ML-r2SCAN with HSE06's shift predicts that glassy Zr-Al-La-O (cation ratio Zr:Al:La = 88:6:6) (remark: a learned potential made the glass; this method failed a lab check) has a predicted Tauc gap of 5.14 eV.
ML-DFT (r2SCAN) predicts that WSnZnBa3O9 in P6_3mc, no. 186 (remark: without LO-TO splitting) has a top optical phonon of 817 cm-1.
ML-DFT (r2SCAN) gives a (011) slab of RuCa2SrO5 in Immm, no. 71 a surface energy of 1.17 J/m2.
ML-DFT (r2SCAN) predicts that Mo3Ga4NbTi12C10 in R3m, no. 160 has a shear modulus of 143 GPa.
ML-r2SCAN with HSE06 band edges gives LaH2 on GaAs(110) (remark: this method failed a lab check) an electron barrier of 0.46 eV.
ML-DFT (r2SCAN) gives Mg2CoAgGe2Ir2 in Pmc2_1, no. 26 a bulk modulus of 138 GPa.
ML-r2SCAN+rVV10 predicts that 1L-HfS2 in contact with Au(100) has a unrelaxed work of separation of 0.63 J/m².
ML-DFT (r2SCAN) predicts that LiNa2CsH4 in Cmcm, no. 63 has a hole mass of 2.31 m_e.